Machine-learning estimates, not calculations

Within estimated r2SCAN+rVV10, Hf(0001) on B-ended ReB2(0001) (rhenium diboride structure) (remark: this method has passed no lab check, and failed one on pairs that react) is found to have a reversible work per unit area to separate the interface into two free surfaces of 5.09 J m-2.
AgCoO2(10-10) grown on Ba3MgNb2O9(10-12) was studied in estimated r2SCAN+rVV10, where its work per unit area to separate the interface into two free surfaces equals 1.29 J m-2.
Within estimated r2SCAN+rVV10, V3Si(100) grown on Bi(01-12) is found to have a work per unit area to separate the interface into two free surfaces of 2.26 J m-2.
NiSb2(010) grown on AlNbO4(20-1) was studied in estimated r2SCAN+rVV10 (remark: this method failed a lab check: work of separation), where its work per unit area to separate the interface into two free surfaces equals 0.33 J m-2.
ThTe(110) grown on MnF2(100) was studied in estimated r2SCAN+rVV10 (remark: this method failed a lab check: work of separation), where its work per unit area to separate the interface into two free surfaces equals 1.37 J m-2.
PbSe(111) grown on MgB4(100) was studied in estimated r2SCAN+rVV10, where its work per unit area to separate the interface into two free surfaces equals 0.85 J m-2.
Within estimated r2SCAN+rVV10, Fm-3m Al(100) on I-42m Cu2HgGeS4(103) (remark: this method failed a lab check: work of separation) is found to have a work per unit area to separate the interface into two free surfaces of 1.15 J m-2.
Within estimated r2SCAN+rVV10, LiZn(111) grown on TaIrTe4(001) is found to have a work per unit area to separate the interface into two free surfaces of 0.78 J m-2.
Within estimated r2SCAN+rVV10, Pnma Ni3B(011) on I4/mcm Ba3SiO5(112) (remark: this method failed a lab check: work of separation) is found to have a work per unit area to separate the interface into two free surfaces of 1.11 J m-2.
CoF2(100) grown on Si2N2O(100) was studied in estimated r2SCAN+rVV10, where its work per unit area to separate the interface into two free surfaces equals 2.53 J m-2.
Cmcm BaPd(010) on Pm-3m PrHg(100) was studied in estimated r2SCAN+rVV10, where its work per unit area to separate the interface into two free surfaces equals 1.19 J m-2.
Within estimated r2SCAN+rVV10, ZrS(001) grown on PdS2(001) (remark: this method failed a lab check: work of separation) is found to have a work per unit area to separate the interface into two free surfaces of 0.52 J m-2.
Pt(110) grown on Ca(111) was studied in estimated r2SCAN+rVV10, where its work per unit area to separate the interface into two free surfaces equals 4.16 J m-2.
InS(010) grown on AlInAs2(100) [zincblende (110)] was studied in estimated r2SCAN+rVV10, where its work per unit area to separate the interface into two free surfaces equals 1.32 J m-2.
Within estimated r2SCAN+rVV10, Fm-3m LaS(100) on I4/mcm Zr2Si(211) is found to have a work per unit area to separate the interface into two free surfaces of 1.59 J m-2.
Within estimated r2SCAN+rVV10, Sn(100) grown on SiC(110) [F-43m] (remark: this method failed a lab check: work of separation) is found to have a work per unit area to separate the interface into two free surfaces of 1.76 J m-2.
MoP2(010) grown on In(001) was studied in estimated r2SCAN+rVV10, where its work per unit area to separate the interface into two free surfaces equals 1.37 J m-2.
Within estimated r2SCAN+rVV10, Ba3In2O6(001) grown on LaCuO2(01-12) is found to have a work per unit area to separate the interface into two free surfaces of 0.78 J m-2.
Within estimated r2SCAN+rVV10, NbO(100) grown on TaN(11-20) [P-62m] is found to have a work per unit area to separate the interface into two free surfaces of 5.1 J m-2.
Within estimated r2SCAN+rVV10, B13C2(0001) grown on BiTaO4(100) (remark: this method failed a lab check: work of separation) is found to have a work per unit area to separate the interface into two free surfaces of 2.76 J m-2.
Within estimated r2SCAN+rVV10, ScSb(100) grown on Sn(100) is found to have a work per unit area to separate the interface into two free surfaces of 0.79 J m-2.
Within estimated r2SCAN+rVV10, ZrSiS(001) grown on Pd16S7(110) is found to have a work per unit area to separate the interface into two free surfaces of 1.46 J m-2.
Within estimated r2SCAN+rVV10, Pt5Se4(001) grown on Bi2Al4O9(010) (remark: this method failed a lab check: work of separation) is found to have a work per unit area to separate the interface into two free surfaces of 0.29 J m-2.
Within estimated r2SCAN+rVV10, R-3m MoB2(10-14) on R-3m KErS2(10-14) (remark: this method failed a lab check: work of separation) is found to have a work per unit area to separate the interface into two free surfaces of 1.11 J m-2.